Approximate values from a learned model for materials that may not exist.

compound; symmetry; theory; mh* [mₑ]
monoclinic CsF6Na2Rb3; C2/m; ML-r2SCAN meta-GGA; 7.3
orthorhombic H2ILiS; Pmma; ML-r2SCAN+rVV10; 1.12
hexagonal Cd2O10Te4; P63mc; ML-r2SCAN meta-GGA; 2.82
monoclinic F2NaTl; C2/m; ML-r2SCAN meta-GGA; 1.49
tetragonal Cl2Cs2I2Sr; I4/mmm; ML-r2SCAN+rVV10; 3.11
NiCaInSbO6; F-43m; ML-r2SCAN meta-GGA; 2.79
LiPb2B5S10; P21/m; ML-r2SCAN meta-GGA; 1.50
monoclinic Mo2NdO9Sb; C2/c; ML-r2SCAN meta-GGA; 13.3